Machine-learning estimates for known or invented materials (not simulated directly)

| formula | theory | remark | estimated Tauc gap [eV] |
|---|---|---|---|
| HfO₂-MgO-Al₂O₃ glass (molar ratio 46.2:38.2:15.6) | ML-r2SCAN with HSE06's shift | a learned potential made the glass; this method failed a lab check | 5.7 |
| melt-quenched amorphous aluminum silicon oxynitride (Al₀.₇₂Si₀.₂₈O₀.₇₅₃N₀.₅₉₁) | ML-r2SCAN with HSE06's shift | a learned potential made the glass; this method failed a lab check | 4.8 |
| amorphous Al90Ni10 oxynitride with 8% N | ML-r2SCAN with HSE06's shift | a learned potential made the glass; this method failed a lab check | 4.7 |
| amorphous Hf49Al44Nb7 oxide | ML-r2SCAN with HSE06's shift | a learned potential made the glass; this method failed a lab check | 4.6 |